Estimates, from a fitted model

# ML-estimated band gap [electron volts]; ML-estimated elastic modulus [gigapascals]; ML-estimated zero-frequency dielectric constant
NdHPb8Se2Br14 is 2.51, 26, 36.1
K2Yb2Si3O10 is 4.07, 110, 9.1
La6Zn4O13 is 3.98, 150, 26.7
I4/mcm Tl0.4In0.8Sn0.6Se2 is 1.24, 42, 44.7
Ge3As0.2Sb0.8O4F3 is 4.05, 31, 12.7
Ga0.7Al0.3Hf4S8 is 1.45, 90, 16.3
Ga1.95Sn0.05O3 is 4.95, 220, 11.7
Pna2_1 Mn0.29Zn0.71GeN2 is 2.80, 210, 10.8